a-Al₀.₄₅Mg₀.₂₉Ta₀.₂₆O₁.₆₁₅ by an ML model of a learned potential => density 4.78 g/cc